Neural-network predictions for real and hypothetical materials (not calculations):

Compound  Space group  Functional  Resistivity at 300 K [μΩ cm]
N7Nb4Ti4  Fmmm, No. 69  ML-r2SCAN  39.9
AlAuCa  Pbcm, No. 57  ML-r2SCAN  25.2
ScPdGa4  P4/mmm  ML-r2SCAN  17.7
BaHf2O2  R-3m, No. 166  ML-r2SCAN  44.9
RbTi4N3  P63/mmc  ML-PBEsol  37.0
CuNd6S11Ti4  Fmm2, No. 42  ML-r2SCAN  116
LaRhIrGe2  P4/nmm  ML-PBEsol  33.4
Fe8Ni10Sb3Ir3Pt2  I-4m2  ML-PBEsol  21.7
Nb6Pt5  C2/m, No. 12  ML-r2SCAN  61
CoNi3  P4/nmm  ML-r2SCAN  2.68
MnIr3  Pm-3m  ML-PBEsol  17.6
NaO6RbTaW  P4bm, No. 100  ML-r2SCAN  21.1